# Neural-network predictions for real and hypothetical materials (not simulated directly)

interface between PdTe and diamond (110) by ML-r²SCAN with HSE06 band edges (remark: this method failed a lab check) -> Schottky barrier height for electrons 3.9 eV
interface between ScAu and SiGe (110) by ML-r²SCAN with HSE06 band edges (remark: this method failed a lab check) -> Schottky barrier height for electrons 0.5 eV
interface between La3In and AlGaN2 (0001) by ML-r²SCAN with HSE06 band edges (remark: this method failed a lab check) -> Schottky barrier height for electrons 0.9 eV
ScNi2Ga on Ge(001) by ML-r²SCAN with HSE06 band edges (remark: this method failed a lab check) -> Schottky barrier height for electrons 0.3 eV
Ti3SiC2 on InAs(110) by ML-r²SCAN with HSE06 band edges (remark: this method failed a lab check) -> Schottky barrier height for electrons -0.6 eV
interface between RuAl and GaN (0001) by ML-r²SCAN with HSE06 band edges (remark: this method failed a lab check) -> Schottky barrier height for electrons 1.3 eV
ScPd3 on Si(111) by ML-r²SCAN with HSE06 band edges (remark: this method failed a lab check) -> Schottky barrier height for electrons 0.6 eV
interface between HfMo2 and N-terminated diamond (001) by ML-r²SCAN with HSE06 band edges (remark: this method failed a lab check) -> Schottky barrier height for electrons 3.5 eV